Estimated by a model fitted to DFT

Within ML-HSE, the Si-Li pair (Si_Zn–Li_i) in OZn is found to have a binding energy (positive if they attract) (Si_Zn(+2) + Li_i(+1) → Si_Zn–Li_i(+3)) of -1.03 eV. The Nb-Cl pair (Nb_Zr–Cl_i) in m-O2Zr was studied in ML-HSE, where its binding energy (positive if they attract) (Nb_Zr(0) + Cl_i(-1) → Nb_Zr–Cl_i(-1)) equals 0.37 eV. P on Ga's site next to interstitial Cu in wurtzite GaN (space group P63mc) was studied in ML-HSE, where its binding energy (positive if they attract) (Fermi level at mid-gap) equals -0.69 eV. Within ML-estimated HSE, Ca on In's site next to Cd on In's site in zinc-blende InP (space group F-43m) is found to have a binding energy (positive if they attract) (Ca_In(-1) + Cd_In(-1) + 2 h⁺ → Ca_In–Cd_In(0)) of 0.1 eV.